Machine-learning estimates for known or invented materials (not simulated directly).

Calculations on the (10-2) surface of C18H15N3O (P21) (from the bulk band edges) with ML-DFT-r2SCAN yield an ionisation energy of 5.30 eV. Calculations on a (110)-oriented RhGa8In2HfLa3 surface (P-43m) with ML-DFT-r2SCAN yield a work function Φ of 3.63 eV. Calculations on AlGaYNdO6 (P-1) with ML-DFT-r2SCAN (remark: 4f levels left out) yield an estimated Eg of 5.56 eV. With ML-DFT-r2SCAN, we obtain for PtSrSbO6 (P312) an intraband plasma frequency of 0.74 eV. With ML-r²SCAN with HSE06 band edges, we obtain for the point defect Pt_Zn in Te2ZnSnSe4 (Pmn2_1) (growth conditions most conducive to defect formation) (remark: further charges may be stable) a defect formation enthalpy with the Fermi energy at midgap of 1.13 eV. With ML-PBE0, we obtain for Hf2Ba3O7 (I4/mmm) an ion-clamped dielectric constant of 3.91. With ML-DFT-r2SCAN, we obtain for a (110)-oriented RhTaHf2 surface (P4/mmm) a work function Φ of 4.23 eV. With ML-r²SCAN with HSE06's shift, we obtain for glassy Se-Ge (18 at.% Ge, balance Se) (remark: a learned potential made the glass; this method failed a lab check) an estimated Tauc band gap of 1.70 eV. Calculations on largely disordered BeIr deposited on amorphous HfO2, with 7 interfacial O atoms per nm² with ML-DFT-r2SCAN (remark: a learned potential made the glass) yield a work per unit area to separate the interface without relaxation of 3.61 J/m². Calculations on Au2Mo (P6_222) with ML-DFT-r2SCAN yield a B0 of 191 GPa. Calculations on the point defect Sb_Ge in CdAg2GeTe3Se (Cm) (growth conditions most conducive to defect formation) with ML-r²SCAN+rVV10 with HSE06 band edges (remark: further charges may be stable) yield a defect formation enthalpy with the Fermi energy at midgap of 0.92 eV. With ML-DFT-HSE06, we obtain for Zn2Tl3F7 (I4/mmm) an estimated Eg of 4.80 eV.